Estimated by a model fitted to DFT

According to ML-HSE06, Fe on Ga's site next to Si on As's site in zinc-blende GaAs has an energy lowering upon pairing, Fe_Ga(0) + Si_As(-1) → Fe_Ga–Si_As(-1) of 0.09 eV.

According to ML-HSE06, Ta on the Y sublattice immediately neighbouring interstitial Ni in cubic Y2O3 in Ia-3 (remark: shallow levels aren't counted) has a +2/+1 level below the conduction band minimum of 1.38 eV.

According to surrogate HSE06, Mo substituting for Ce beside Al in place of one Ce atom in fluorite CeO2 (remark: shallow levels aren't counted) has a charge transition level (-1/-2) below the conduction band minimum of 0.14 eV.

At the estimated HSE06 level, a complex of one Cl atom in an interstitial position and an empty O lattice site at nearest-neighbour separation in cubic Sc2O3 (remark: shallow levels aren't counted) shows a +2/+1 charge-state transition energy above the VBM of 2.78 eV.

At the ML-estimated HSE06 level, the As_Si-O_Si complex in 3C-SiC (remark: shallow levels aren't counted) shows a transition level above valence band (+3/+2) of 0.16 eV.

At the ML-HSE06 level, a single P atom replacing S adjacent to Mn occupying one Mo site in bulk 2H-MoS2 (remark: shallow levels aren't counted) shows a E_C − ε(0/-1) of 0.45 eV.

At the ML-estimated r2SCAN level, mobile interstitial Ge, q = 0 in LiTaO3 in R3c (rhombohedral) shows a migration barrier of 0.69 eV.

At the ML-predicted HSE06 level, the Lu_Al-Y_Al pair in α-Al2O3 in R-3c (remark: shallow levels aren't counted) shows a ε(0/-1) − E_V of 7.86 eV.